Surrogate-model predictions

estimated r2SCAN+rVV10 run on nickel (001) bonded to N-terminated ditantalum nitride (112̄1) (remark: this method has passed no lab check, and failed one on pairs that react) finished: work of separation = 3.46 J/m²